Estimated by a model fitted to DFT

{"compound": "R32 Ni3S2(10-11) on I-42d AgGaS2(110)", "method": "estimated r²SCAN+rVV10", "remark": "this method failed a lab check: work of separation", "work of separation [J/m²]": 0.8}